# Neural-network predictions for possibly hypothetical materials

LaPt2Tl2 in Pnma, (101) surface
functional: ML-DFT (r2SCAN)
E_vac − EF: 3.60 eV

single-layer SnSe in contact with Au(111)
functional: ML-r2SCAN+rVV10
rigid work of separation: 0.89 J/m2

chromium silicide (Cr4Si) in P-1, triclinic, (0 0 1) facet
functional: an ML model of the study of adsorption in HSE06+D4 (starting from r2SCAN's structures)
adsorption energy ΔE_O calculated with HSE06+D4: -1.71 eV

VAsO4F in P212121, orthorhombic
functional: ML-r2SCAN+U
ΔEf: -2.01 eV/atom

interface between Hf3Rh5 and Ge(110)
functional: ML-r2SCAN with HSE06 band edges
remark: this method failed a lab check
barrier height ΦBn: 0.55 eV

LuNi3Hf3F21 in Cmc21
functional: ML-PBE0
high-frequency relative permittivity: 2.12

Tl(0001) on a PbO(001) substrate
functional: ML-r2SCAN+rVV10 with HSE06 band edges
barrier height ΦBn: 0.63 eV

a-SiO2/a-HfO2 (oxide layer: 50% Ac + 50% Ta)
functional: ML-DFT (r2SCAN)
remark: a learned potential made the glass; this method failed a lab check; the HfO2 is largely crystalline
ΔVt: -0.376 V